Q: What does ML-rev-vdW-DF2 give for CsTlCaO3 (C2/c)?
A: The estimated energy gap is 1.28 eV.

Task: estimate the ML-r2SCAN+rVV10 result for monoclinic Mg₂OS (P2₁).
Answer: estimated energy gap 3.52 eV

Q: What does ML-r2SCAN meta-GGA give for RbPuO2(AsO4) (P-1)?
A: The estimated energy gap is 1.50 eV.

Task: estimate the ML-r2SCAN+U result for Ba2MgTiO5 (Ima2).
Answer: estimated energy gap 2.90 eV